| Crystal | Symmetry | Method | Result |
|---|---|---|---|
| Ca3Mg3Zr3P12O37 | R-3m | ML-r2SCAN | mean linear thermal expansion at 300 K 6.2 ppm/K |
| CuBa2S3 | P4/nmm, #129 | ML-HSE06 | formation energy -1.59 eV/atom |